Short answer: ML-estimated band gap of Cs₂PAgSe₄ is 1.90 eV.
Short answer: ML-estimated band gap of Yb₀.₇₅Ca₂.₂₅Sb₂ is 0.03 eV.
Short answer: ML-estimated band gap of Mg₀.₄Ni₀.₆GeN₂ is 2.98 eV.
Short answer: ML-estimated band gap of KTlS₀.₀₁O₀.₉₉ (No. 12) is 1.72 eV.
Short answer: ML-estimated band gap of AgW₂Ta₃O₁₂ is 3.63 eV.
Short answer: ML-estimated band gap of Yb0.51Tm0.49VO4 is 3.58 eV.
Short answer: ML-estimated band gap of V₅Mg₃NO₁₄ is 0.94 eV.
Short answer: ML-estimated band gap of AgVSe₂O₇ is 2.25 eV.